According to ML-DFT (r2SCAN), Ba7Co7Ag3P7Pt35 [Cm] has a degree of spin polarization of the current of 20 %. According to ML-r2SCAN+rVV10, Y4CoSe2 [Cmcm] has a degree of spin polarization of the current of 8 %. According to ML-DFT (r2SCAN), GaPt5Cu6 [Immm] has a degree of spin polarization of the current of 22 %. According to ML-DFT (r2SCAN), TiMo4Cr [C2/m] has a degree of spin polarization of the current of -6 %. At the ML-DFT (r2SCAN) level, MnNi15Zn4 [P4/mmm] shows a degree of spin polarization of the current of 42 %. At the ML-DFT (r2SCAN) level, MnRh12B6 [Pnma] shows a degree of spin polarization of the current of 1 %. According to ML-DFT (r2SCAN), Hf3Ir7Cu2 [R-3m] has a degree of spin polarization of the current of 3 %. At the ML-r2SCAN+U level, Cu3Cr4O12 [Im-3] shows a degree of spin polarization of the current of 98 %. According to ML-DFT (r2SCAN), Ga8NiPd3Pt4 [Pbcm] has a degree of spin polarization of the current of 16 %. At the ML-DFT (r2SCAN) level, Eu2Co2(GeN2) [P-3m1] shows a degree of spin polarization of the current of 22 %. According to ML-r2SCAN+U, Ba2FeTcO6 [I4/mmm] has a degree of spin polarization of the current of -100 %. At the ML-DFT (r2SCAN) level, Th2Sc3V9Fe2Co12 [P-6m2] shows a degree of spin polarization of the current of 7 %. According to ML-DFT (r2SCAN), MoTc2B [Pmn21] has a degree of spin polarization of the current of -3 %. According to ML-r2SCAN+U, Ni3Ti(BiO4)4 [Pm] has a degree of spin polarization of the current of 60 %. According to ML-DFT (r2SCAN), Ca7Co16P29 [C2/m] has a degree of spin polarization of the current of 25 %. At the ML-DFT (r2SCAN) level, Mn2RuGaC [P4/mmm] shows a degree of spin polarization of the current of -4 %.